Machine-learning estimates, not calculations

[ML-estimated HSE06] α-SnO (P4/nmm), C_O-F_O complex: binding energy with the Fermi level at the valence band's top = -0.44 eV
[ML-predicted HSE06] argutite (GeO2), nearest-neighbor pair of a Ni interstitial and a Ca atom occupying a Ge site: binding energy (positive if they attract) (between neutral defects) = 5.08 eV
[surrogate HSE06] β-Ga2O3, nearest-neighbor pair of substitutional Mg on the Ga sublattice and B at a Ga site: pair binding energy (B_Ga(0) + Mg_Ga(0) → B_Ga–Mg_Ga(0)) = 0.54 eV
[ML-HSE06] InGaZnO4 (P2/m), B substituting for Ga next to substitutional Lu on the Zn sublattice, an ordered alloy: binding energy with pair and constituents neutral = 0.29 eV
[ML-HSE06] rutile SnO2, nearest-neighbour pair of a single Mg atom replacing Sn and Nb at a site normally held by Sn: binding energy with the Fermi level at mid-gap = 1.39 eV
[ML-estimated HSE06] GaAs, F substituting As and migrating via a As vacancy, q = -1, zinc-blende: energy barrier for diffusion (excluding formation) = 2.52 eV
[estimated HSE06] rhombohedral LaAlO3, extra Na atom between lattice sites paired with Nb on the La sublattice at nearest-neighbour distance: stabilization energy of the pair in Nb_La(-1) + Na_i(+1) + e⁻ → Nb_La–Na_i(-1) = 0.7 eV
[ML-predicted r2SCAN] 3C-SiC, C-site As with an adjacent C vacancy, q = +1: kinetic barrier to long-range diffusion = 5.7 eV
[estimated HSE06] α-Al2O3, Hf_Al substitution next to Sc substituting for Al: pair binding energy for a Fermi level at mid-gap = 0.16 eV
[estimated HSE06] β-Si3N4 (P63/m), P on Si's site next to Re on Si's site (remark: shallow levels aren't counted): thermodynamic -3/-4 level above the valence band = 5.52 eV
[surrogate r2SCAN] OZn, interstitial vanadium diffusion, net charge +4: migration barrier = 1.4 eV
[ML-estimated HSE06] α-quartz SiO2 (P3221), Ca occupying one Si site and a vacant O site side by side: binding energy associated with Ca_Si(0) + v_O(+2) → Ca_Si–v_O(+2) = 3.63 eV
[estimated r2SCAN] YF3 (Pnma), interstitial Au atom in charge state -1, orthorhombic: migration barrier = 0.92 eV
[ML-estimated HSE06] zircon-type HfSiO4, Ba atom occupying a Si site next to a Cd_Hf substitution: binding energy (positive if they attract) (Ba_Si(-1) + Cd_Hf(-2) → Ba_Si–Cd_Hf(-3)) = 0.08 eV
[surrogate HSE06] zinc-blende SiGe (F-43m), N in place of one Si atom next to a Fe_i interstitial, an ordered alloy: binding energy (positive if they attract) (N_Si(-1) + Fe_i(0) → N_Si–Fe_i(-1)) = 0.76 eV
[estimated r2SCAN] Si (Fd-3m), interstitial Zr atoms [0], diamond-cubic: activation energy for migration = 2.28 eV
[ML-predicted HSE06] diamond-cubic Ge (Fd-3m), interstitial H atom and the Li_i defect side by side: binding energy for all-neutral constituents = 1.44 eV
[ML-predicted HSE06] wurtzite GaN (P63mc), Cr_i-Ga_i complex: binding energy (positive if they attract) (Cr_i(+1) + Ga_i(+2) → Cr_i–Ga_i(+3)) = 0.44 eV
[ML-HSE06] tetragonal SrTiO3, C on O's site next to interstitial C: binding energy (positive if they attract) (Fermi level at mid-gap) = -0.31 eV
[estimated HSE06] sphalerite ZnTe, nearest-neighbor pair of Na on the Zn site and La substituting for Zn: binding energy (positive if they attract) (Fermi level at the conduction band's bottom) = 0.29 eV
[ML-predicted HSE06] zinc-blende GaP (F-43m), Mo_Ga-Ta_Ga complex (remark: shallow levels aren't counted): thermodynamic +3/+2 level above the valence band = 0.34 eV
[ML-predicted HSE06] polar orthorhombic HfO2, nearest-neighbor pair of In replacing a Hf atom and C in place of one O atom (remark: shallow levels aren't counted): position of the 0/-1 level above the VBM = 3.32 eV
[estimated HSE06] CaF2 (Fm-3m), V_Ca defect in the first coordination shell of C substituting for Ca (remark: shallow levels aren't counted): transition level above valence band (+3/+2) = 0.43 eV
[ML-r2SCAN] Cu2O, Ba on interstitial sites, q = +2, cuprite: activation energy for migration = 0.51 eV
[estimated HSE06] rock-salt MgO, nearest-neighbour configuration of S at a site normally held by O and one Mn atom in place of a host Mg atom: binding energy (positive if they attract) (between neutral defects) = 0.44 eV
[ML-HSE06] wurtzite AlN (P63mc), Nb on Al's site next to Sc on Al's site (remark: shallow levels aren't counted): energy of the 0/-1 transition above the valence band top = 5.12 eV
[ML-predicted HSE06] ceria (CeO2), C_Ce-Sc_Ce pair: charge-conserving binding energy for C_Ce(0) + Sc_Ce(-1) → C_Ce–Sc_Ce(-1) = 0.6 eV
[ML-HSE06] zinc-blende AlAs, interstitial Mn in the first coordination shell of substitutional Zn on the Al site: binding energy at E_F = the valence band's top = 1.01 eV
[estimated HSE06] cubic Y2O3 (Ia-3), Sn-on-Y substitution in the first coordination shell of substitutional Hf on the Y site (remark: shallow levels aren't counted): 0/-1 level, VBM-referenced = 5.08 eV
[surrogate HSE06] c-BAs, complex of W substituting for B and a single Ba atom replacing B at nearest-neighbour separation: association energy for Ba_B(0) + W_B(+1) → Ba_B–W_B(+1) = 0.75 eV
[ML-HSE06] c-BN, Be_B-Cl_N pair (remark: shallow levels aren't counted): transition level for +1/-1 relative to the VBM = 5.61 eV
[ML-estimated HSE06] orthorhombic Si2N2O, S on the O sublattice immediately neighbouring a single P atom replacing O: binding energy (positive if they attract) (P_O(0) + S_O(0) → P_O–S_O(0)) = 0.29 eV